props['Cs2SnPCl9']['ML-estimated refractive index'] = '1.73'